Surrogate-model predictions

Formula; Functional; Remark; Work of separation [J/m^2]
F-43m AlSb(110) on R-3m RbYS2(10-14); ML-estimated r²SCAN+rVV10; -; 0.5
Sn-ended CaSnO3(010) (orthorhombic perovskite type) with a V(110) overlayer; ML-estimated r²SCAN+rVV10; this method failed a lab check: a work of adhesion's change between two substrates; 4.7
R-3m Ca2AsI(10-14) with a P4mm BaTiO3(100) overlayer; ML-estimated r²SCAN+rVV10; -; 1
P-3m1 MgBr2(0001) with a P-3m1 Sb2Te(0001) overlayer; ML-estimated r²SCAN+rVV10; this method failed a lab check: work of separation; 0.2
I41/amd Sn(100) with a Cmcm NbB(001) overlayer; ML-estimated r²SCAN+rVV10; -; 2.7
P42/mnm IrO2(100) with a Fm-3m Ir(110) overlayer; ML-estimated r²SCAN+rVV10; -; 3.2
P21/c Bi2O3(010) on P3121 Te(10-10); ML-estimated r²SCAN+rVV10; -; 0.2
I4/mcm Mo5Si3(110) with a Pmmn TaNi3(100) overlayer; ML-estimated r²SCAN+rVV10; -; 4.5
Immm Sr2PdO3(001) with a Pmmn Cu3Sn(001) overlayer; ML-estimated r²SCAN+rVV10; this method failed a lab check: work of separation; 0.7
Pnma IrGe(001) on P42/mnm Ti2N(111); ML-estimated r²SCAN+rVV10; -; 3.8
LaGaO3(100) (orthorhombic perovskite type) with a CuAu(101) overlayer; ML-estimated r²SCAN+rVV10; this method failed a lab check: a work of adhesion's change between two substrates; 1
Pmc21 ScAlN2(100) [wurtzite (11-20)] with a Fd-3m ZnGa2O4(111) overlayer; ML-estimated r²SCAN+rVV10; -; 3.2
P63/mmc Ru(10-11) on P4/nmm LaCuOS(101); ML-estimated r²SCAN+rVV10; this method failed a lab check: work of separation; 2.1
Fm-3m PaN(100) on P63/mmc MgMoN2(0001); ML-estimated r²SCAN+rVV10; this method failed a lab check: work of separation; 1.4
P63/mmc LaSeF(10-14) on F-43m VFeSb(110); ML-estimated r²SCAN+rVV10; -; 1.7
Fm-3m BaS(100) with an I4/mmm TiGa3(001) overlayer; ML-estimated r²SCAN+rVV10; this method failed a lab check: work of separation; 0.8
Pm-3m LaAlO3(110) on Pnma YCrO3(001); ML-estimated r²SCAN+rVV10; -; 3.7
P4/mmm NbRu(101) with a Pm-3m NbIr3(100) overlayer; ML-estimated r²SCAN+rVV10; -; 5.5
I41/amd CaCrO4(110) with a P-3m1 HfTe2(0001) overlayer; ML-estimated r²SCAN+rVV10; this method failed a lab check: work of separation; 0.2
P-3m1 Nd2O2Se(01-11) with a Fm-3m Al(111) overlayer; ML-estimated r²SCAN+rVV10; this method failed a lab check: work of separation; 0.9
R-3m AgInO2(11-20) with a Fm-3m HfN(100) overlayer; ML-estimated r²SCAN+rVV10; this method failed a lab check: work of separation; 2.7
Fm-3m RbH(100) on C2/m In2Ge2O7(010); ML-estimated r²SCAN+rVV10; -; 1.5
Pm-3m VRh3(111) with a Pm-3m HoMg(110) overlayer; ML-estimated r²SCAN+rVV10; -; 3.7
Fd-3m ZnAl2O4(100) with a Fm-3m ThSe(100) overlayer; ML-estimated r²SCAN+rVV10; this method failed a lab check: work of separation; 2.8